README: all listed values are machine-learned estimates of what the stated method would give and should not be cited as calculations or measurements. Some random noise has been added.

As for a pair of adjacent defects in germanium comprising Mg on a host lattice site and a vacancy on the Ge sublattice (remark: all defects neutral), the binding energy with ML-HSE06 comes out at 1.95 eV.
This section concerns Cl on the Ge sublattice and an interstitial Co atom on neighbouring sites in Ge (Fd-3m), whose neutral-pair binding energy (positive when the pair is more stable than its separate neutral parts) in ML-HSE06 is 1.7 eV.
The ML-HSE06 data give the interstitial binding energy (relative to the existing neutral cluster and a distant neutral interstitial, positive if bound) for the Mo_i defect attached to the Bi2V cluster in germanium as about 1.98 eV.
In the ML-HSE06 description of a substitutional La atom as a nearest neighbour of Te on the Ge sublattice in germanium, the binding energy (neutral pair relative to its separate neutral parts, positive if bound) is about 2.36 eV.
We report the ML-HSE06 pair binding energy (neutral charge states, negative if unbound) for one Na atom in place of a host Ge atom immediately neighbouring substitutional Sr in germanium as 3.15 eV.
Turning to Ru occupying one Ge site immediately neighbouring Au at an interstitial site in SiGe (F-43m), the ML-HSE06 binding energy (energy released when two neutral defects form a neutral pair) amounts to 1.91 eV.
Our ML-HSE06 estimate of the pair binding strength (energy by which the neutral pair lies below its separate neutral constituents) for the nearest-neighbour pair of one B atom in place of a host Ge atom and a single Cu atom replacing Ge in SiGe, ordered as zinc blende (the real alloy is random) is 0.55 eV.
For reference, the ML-HSE06 defect-pair binding energy for SiGe (F-43m) in which a single Si vacancy has captured an interstitial Co atom (remark: all defects neutral) is 2.87 eV.
ML-HSE06 | the nearest-neighbour configuration of the Li_i defect and one Cu atom in an interstitial position in SiGe, ordered as zinc blende (the real alloy is random) (remark: all defects neutral) | pairwise binding energy | about 0.7 eV
We consider a complex of W substituting for Ge and the Br_Si substitutional defect at nearest-neighbour separation in SiGe, ordered as zinc blende (the real alloy is random) (remark: all defects neutral), for which the ML-HSE06 defect-pair binding energy is about 1.3 eV.
Next is the defect in Si (Fd-3m) made by adding one Zr atom in an interstitial position to a vacant site bordered by three Se in substitutional positions, where ML-HSE06 puts the attachment energy (one extra neutral interstitial joining a neutral cluster, positive if bound) at 1.8 eV.
With the ML-HSE06 functional, the defect-defect binding energy for a complex of a single Al atom replacing Si and a single Br atom replacing Si at nearest-neighbour separation in Si (Fd-3m) (remark: all defects neutral) works out to 2.0 eV.
Using ML-HSE06, we find that the neutral-state binding energy for Pt occupying one Ge site next to an interstitial F atom in SiGe is about 0.7 eV.
The table lists the ML-HSE06 neutral-state binding energy for the 1NN complex of a single Cr atom replacing Ge with a single vanadium interstitial in germanium as about 2.8 eV.
The ML-HSE06 number for the defect-pair binding energy of a complex of substitutional Sc on the Si site and the Sn-on-Ge substitution at nearest-neighbour separation in SiGe (F-43m) (remark: all defects neutral) is about 0.05 eV.
